# Approximate values from a learned model (not first-principles results)

We ran ML-DFT (r2SCAN) on Co7IrRh4 (P-3m1) and found that its ε2 at 1.25 eV excluding the intraband (Drude) term is 42.6. We ran ML-DFT (r2SCAN) on AgGa2RuSr (I-4m2) and found that its ε2 at 0.5 eV excluding the intraband (Drude) term is 39.7. When Au10Ca2Na3Tl5 (R-3m) is calculated with ML-DFT (r2SCAN), the ε2 at 0.75 eV excluding the intraband (Drude) term is 60. When substitutional O on the S site in Ag4CdS7Si2 (Cc) (under the most favorable growth conditions for the defect) is calculated with ML-r2SCAN with HSE06 band edges (remark: further charges may be stable), the formation energy in the 0 charge state with the Fermi level at the valence band maximum is 0.60 eV. When SeSr5Te4 (C2/m) is calculated with ML-hybrid DFT (HSE06), the index of refraction (n) is 2.29. When Fe6CoMg (P4/mmm) is calculated with ML-DFT (r2SCAN), the P-wave velocity VP is 5.81 km/s. We ran ML-DFT (r2SCAN) on Al11BaPt (C2/m) and found that its αs (opaque sample) is 22.1 %. When a Li vacancy in LiSe2Tl (I-42d) is calculated with ML-r2SCAN with HSE06 band edges (remark: further charges may be stable), the transition level ε(0/-1) measured down from the CBM is 1.23 eV. When Al2SnTe (I-42d) is calculated with ML-hybrid DFT (HSE06), the electronic polarizability volume is 21.6 Å³ per formula unit. We ran ML-DFT (r2SCAN) on Sc6SiZn5 (Immm) and found that its reflectivity (450 nm) is 47.8 %. We ran ML-r2SCAN+U on F2O2Zn3 (Pmma) and found that its volume per atom is 11.2 Å³/atom. When Pt4RuSc (F-43m) is calculated with ML-DFT (r2SCAN), the αs (opaque sample) is 32.5 %.